Estimates from a network trained on simulations for possibly hypothetical materials.

AuCsUSe$_3$ in Cmcm; ML-hybrid DFT (HSE06); predicted band gap: 1.89 eV
junction between KTa$_{0.5}$Nb$_{0.5}$O$_3$ and CaSnO$_3$ on CaSnO$_3$(001); an ML model of a dielectric-dependent hybrid + SOC (remark: this method failed a lab check); hole barrier from the first layer into the second: 0.70 eV